Surrogate-model predictions for real and hypothetical materials (not first-principles results)

compound & symmetry & theory & birefringence Δn \\
\hline
tetragonal MnSr₁₆Ge₃O₂₀ & I4 & ML-r2SCAN and r2SCAN+rVV10 & 0.023 \\
hexagonal La₉S₇INCl₉ & P6̄m2 & ML-r2SCAN and r2SCAN+rVV10 & 0.059 \\
orthorhombic HfAc₂O₅ & Pnma & ML-r2SCAN and HSE06 & 0.024 \\
monoclinic ScP₂ & P2₁/c & ML-r2SCAN & 0.303 \\
monoclinic AlCu₂AgGeS₅ & Cc & ML-r2SCAN & 0.070 \\
orthorhombic V₂O₉Se₂ & Cmce & ML-r2SCAN+U and HSE06 & 0.315 \\
triclinic CoGa₂CrO₆ & P1̄ & ML-r2SCAN+U & 0.150 \\
orthorhombic C₂H₆RbN₄Se₄P & Fdd2 & ML-r2SCAN and r2SCAN+rVV10 & 0.141 \\
orthorhombic Ga₃P₄H₃ & Cmc2₁ & ML-HSEsol, of the electrons alone, at long wavelengths & 0.107 \\
monoclinic Li₆PS₅I & Cc & ML-HSE06 & 0.020 \\
Sr4B6O13 & I-43m & ML-HSE06 & 0.002 \\
half-Heusler ZnLiN & - & ML-HSE06 & 0.008 \\
orthorhombic SnCdO₃ & - & ML-HSE06 & 0.014 \\
tetragonal TaY₂NdO₇ & P4₂/nmc & ML-r2SCAN & 0.025 \\
monoclinic Ca₆Te₂Se₃S & C2/m & ML-HSE06 & 0.009 \\
DyInO3 & Pnma & ML-HSE06, on the structure from r2SCAN+U, of the electrons alone, at long wavelengths & 0.041 \\